Every entry in this file is a machine-learned estimate of what the listed functional would return, not a calculated or measured result. Some random noise has been added.

The estimated r2SCAN data give the minimum segregation energy (interface minus semiconductor interior, at the most favourable site) for Ge substituting for Si in the interfacial region of Y5Ge3/Si(111) (remark: an idealized interface) as -0.48 eV.
Applied to the TaB2 (AlB2 type)/Si(001) heterointerface hosting Zn at an interstitial site (remark: an idealized interface), estimated r2SCAN gives the best-site segregation energy as -2.5 eV.
Turning to a substitutional Al atom located at the Ge(001)/ZrGe (FeB type) boundary (remark: an idealized interface), the estimated r2SCAN interface segregation energy amounts to -0.9 eV.
Here the segregation energy per atom (most stable interface position minus a position inside the semiconductor) for a single N atom replacing Si at the interface of amorphous Zr0.9Al0.1O1.95 on Si(001) (remark: an idealized interface; a learned potential made the glass) is given by estimated r2SCAN as about -1.8 eV.
Method: estimated r2SCAN; property: bulk-to-interface segregation energy; structure: a substitutional Zn atom at the interface of Er3Si5 on Si(110) (remark: an idealized interface); value: -1.50 eV.
If you need the segregation energy per atom (most stable interface position minus a position inside the semiconductor) for Sb on the Si sublattice at the SiGe(001) face beneath a layer of GdSi (remark: an idealized interface), estimated r2SCAN gives -2.5 eV.
Next is As substituting for Si at the boundary between Si(001) and a film of Rh2Ge (remark: an idealized interface), where estimated r2SCAN puts the segregation energy (best interface site versus semiconductor bulk, negative values favour pile-up) at -1.40 eV.
Checked the estimated r2SCAN solute segregation energy (energy with the dopant at its preferred interface site less that with it in the semiconductor) for interstitial N at the buried interface of Sr-covered Si(111) (remark: an idealized interface) and got about -2.5 eV.
The estimated r2SCAN data give the bulk-to-interface segregation energy for C on a host lattice site at the interface between WSi2 and Ge(001) (remark: an idealized interface) as -1.3 eV.
The predicted segregation energy (dopant energy at the best interface site minus that inside the semiconductor) for Bi on the Si sublattice at the interface between Bi and Si(111) (remark: an idealized interface), using estimated r2SCAN, is -1.9 eV.
Method: estimated r2SCAN; property: segregation energy (final minus initial energy as the dopant leaves the semiconductor interior for the best interface site); structure: amorphous Al0.6Si0.4O1.7 on Si(001) with Pt at an interstitial site at the interface (remark: an idealized interface; a learned potential made the glass); value: about -0.5 eV.
Method: estimated r2SCAN; property: bulk-to-interface segregation energy; structure: an interstitial Na atom placed at the Ga (α-gallium)-on-SiGe(110) interface (remark: an idealized interface); value: about -1.59 eV.
